These calculated values have been blurred a little, so none is exact.

When the junction between GaAs and Mg0.375Zn0.625Se, pseudomorphic on GaAs(110) is treated with approximate HSE06 + SOC, the VBO (GaAs relative to Zn0.625Mg0.375Se) is about 1.31 eV.
At the approximate dielectric-dependent hybrid + SOC level, the VBO (β-Al0.75In0.5Ga0.75O3 relative to β-Al1.25In0.25Ga0.5O3) for the junction between β-Al0.75In0.5Ga0.75O3 and β-Al1.25In0.25Ga0.5O3, pseudomorphic on β-Ga2O3(−201) (remark: this method failed a lab check: barrier for holes) is about 0.51 eV.
The approximate dielectric-dependent hybrid + SOC VBO (PbSn0.5Ti0.5O3 relative to BaHf0.75Sn0.25O3) for the junction between PbTi0.5Sn0.5O3 and BaSn0.25Hf0.75O3, pseudomorphic on Sr0.5Pb0.5ZrO3(001) is 0.98 eV.
The approximate HSE06 + SOC number for the VBO (In0.9375Al0.0625As0.3125Sb0.6875 relative to GaAs0.25P0.0625Sb0.6875) of the junction between In0.9375Al0.0625As0.3125Sb0.6875 and GaAs0.25P0.0625Sb0.6875, pseudomorphic on Al0.6875Ga0.3125Sb(001) is about -0.19 eV.
Within the approximate HSE06 + SOC approximation, the VBO (ZnS0.3125Te0.6875 relative to MgS) for the junction between ZnTe0.6875S0.3125 and MgS, pseudomorphic on ZnSe(001) takes the value 2.63 eV.
The approximate HSE06 + SOC result for the VBO (Si0.34375Ge0.65625 relative to Si) of Si0.34375Ge0.65625/Si on Si(110) is about 0.9 eV.
The approximate HSE06 + SOC value of the VBO (GaAs0.5Sb0.5 relative to In0.5Al0.5As) for GaAs0.5Sb0.5/In0.5Al0.5As on InP(001) is about 0.8 eV.
Question: For the junction between Ag0.5K0.5NbO3 and PbSn0.75Hf0.25O3, pseudomorphic on KTaO3(001), what is the VBO (K0.5Ag0.5NbO3 relative to PbHf0.25Sn0.75O3) in approximate dielectric-dependent hybrid + SOC? Answer: -0.01 eV.
Approximate HSE06 + SOC | the junction between Ga0.1875Al0.8125N and Al0.75In0.25N, pseudomorphic on GaN(0001) (remark: this method failed a lab check: barrier for holes) | VBO (Al0.8125Ga0.1875N relative to In0.25Al0.75N) | about -0.3 eV
The VBO (PbHf0.75Ge0.25O3 relative to SrZrO3) for PbHf0.75Ge0.25O3/SrZrO3 on SrZrO3(001), according to approximate dielectric-dependent hybrid + SOC, is 0.99 eV.
Question: For the junction between Ga0.375In0.625As and Ga0.0625In0.9375P, pseudomorphic on In0.9375Ga0.0625P(110), what is the VBO (In0.625Ga0.375As relative to In0.9375Ga0.0625P) in approximate HSE06 + SOC? Answer: about 0.50 eV.
The short answer is that the approximate HSE06 + SOC VBO (GaP0.375Sb0.625 relative to In0.8125Al0.1875As0.3125P0.6875) for the junction between GaSb0.625P0.375 and In0.8125Al0.1875As0.3125P0.6875, pseudomorphic on InP(001) is 0.6 eV.
We report the approximate dielectric-dependent hybrid + SOC VBO (β-Al0.25Ga1.75O3 relative to β-AlGaO3) for the junction between β-Ga1.75Al0.25O3 and β-AlGaO3, pseudomorphic on β-AlGaO3(−201) (remark: this method failed a lab check: barrier for holes) as 0.5 eV.
For Si0.6875Ge0.3125/Si0.46875Ge0.53125 on Si(001), approximate HSE06 + SOC gives the VBO (Si0.6875Ge0.3125 relative to Si0.46875Ge0.53125) as -0.1 eV.
